Estimated by a model fitted to DFT

Formula  System  Theory  Pair binding energy (positive if bound) for La_Zn^+1 + V_S^-1 → (La_Zn-V_S)^0 [eV]
zinc-blende SZn  substitutional La impurity at the Zn site paired with a S vacancy (La_Zn–V_S)  ML-predicted DFT-HSE06  1.54